All values below are estimates from a machine-learned model of what the named method would give, not calculations or measurements. Some random noise has been added.

As for Cu(001) deposited over 0.15 ML of titanium on MgF2(110) (remark: not checked against measurements), the work of separation with ML-predicted r²SCAN comes out at about 0.68 J m-2.
Next is the Pb(111)/Ti-terminated Ti5Si3(10-11) interface with 10.7 carbon atoms per square nanometre (remark: not checked against measurements), where ML-predicted r²SCAN puts the work of separation (relaxed separated slabs minus the joined interface, per unit area, with the impurity on its preferred side) at 0.7 J m-2.
For the Ir(111)/MgWO4(010) stack with 2.2 atoms/nm² of carbon between the layers (remark: not checked against measurements), the ML-predicted r²SCAN work of adhesion (energy per area to part the interface into relaxed surfaces, leaving the impurity where the energy is lower) is 0.16 J m-2.
The predicted relaxed work of separation for the TiN(001)/WSi2(001) boundary decorated with 9.7 magnesium atoms per square nanometre (remark: this method has passed no lab check, and failed one on pairs that react), using ML-predicted r²SCAN+rVV10, is about 1.4 J m-2.
The ML-predicted r²SCAN+rVV10 prediction for the interfacial work of separation (both surfaces relaxed, impurity retained by the one that binds it more strongly) of TiAl(101) on TaN-terminated Ta2N(11-21) with 8.8 atoms of aluminum per square nanometre between them (remark: this method has passed no lab check, and failed one on pairs that react) is 3.1 J m-2.
If you need the interfacial work of separation (both surfaces relaxed, impurity retained by the one that binds it more strongly) for a film of Sc(0001) on Si2N2O(110) with 1.40 ML of hydrogen at the interface (remark: not checked against measurements), ML-predicted r²SCAN gives 1.92 J m-2.
In the ML-predicted r²SCAN description of the Pt(111)-on-Ta3N5(110) interface carrying 0.62 ML of sulfur (remark: not checked against measurements), the interfacial work of separation is 0.2 J m-2.
For the separation energy per unit area (after relaxation, impurity kept on the side that minimizes the energy) of a layer of In(101) on a substrate of α-cristobalite-type SiO2(101) with fluorine at 3/4 monolayer coverage sandwiched between them (remark: this method failed a lab check: a work of adhesion's change between two substrates), ML-predicted r²SCAN+rVV10 yields 0.3 J m-2.
In this work, the interfacial work of separation for an interface holding a sheet density of 1.3e15 nitrogen atoms per cm² between RuAl(110) and Hf-terminated SrHfO3(101) (remark: not checked against measurements) at the ML-predicted r²SCAN level is about 0.33 J m-2.
For In(101) bonded to VC(110) with 8.3 phosphorus atoms per square nanometre in between (remark: this method has passed no lab check, and failed one on pairs that react), the ML-predicted r²SCAN+rVV10 relaxed separation energy per unit area is 0.66 J m-2.
We consider the In(101)/NbSi2(0001) junction incorporating oxygen at 0.56 monolayer coverage (remark: not checked against measurements), for which the ML-predicted r²SCAN relaxed separation work (lower of the values for leaving the impurity on the film or on the substrate) is 0.8 J m-2.
Here the relaxed separation energy per unit area for Ni(001) on TiO2-terminated SrTiO3(001) with 2.6 atoms of sulfur per square nanometre trapped beneath the film (remark: not checked against measurements) is given by ML-predicted r²SCAN as 0.3 J m-2.
Evaluating the work of adhesion (energy per area to part the interface into relaxed surfaces, leaving the impurity where the energy is lower) for a film of Ir(001) on LaAlO3(11-20) with fluorine at a dose of 2.5e14 cm^-2 at the interface (remark: not checked against measurements) with ML-predicted r²SCAN gives 1.1 J m-2.
ML-predicted r²SCAN+rVV10 predicts the film-substrate work of separation (including relaxation, with the impurity remaining on the surface where it is more stable) for the interface between Ru(0001) and Ni2B(101) containing 3.1e14 atoms/cm² of zirconium (remark: this method has passed no lab check, and failed one on pairs that react) to be 4.4 J m-2.
